Estimated by a model fitted to DFT

## 2H-WSe2, Ti at the W position paired with a F interstitial defect
ML-HSE06 results
remark: shallow levels aren't counted
double acceptor level (−/2−) above Ev: 0.69 eV

## 2H-MoS2 [P6_3/mmc], W at the Mo position paired with a vanadium interstitial defect
ML-estimated HSE06 results
remark: shallow levels aren't counted
donor level (+/0) above Ev: 1.2 eV

## diamond (C), substitutional In impurity paired with a C self-interstitial
estimated HSE06 results
remark: shallow levels aren't counted
acceptor level (0/−) above Ev: 2.65 eV

## rutile SnO2, Hf at the Sn position paired with a C interstitial defect
ML-HSE06 results
remark: shallow levels aren't counted
transition level (4+/2+) above Ev: 1.79 eV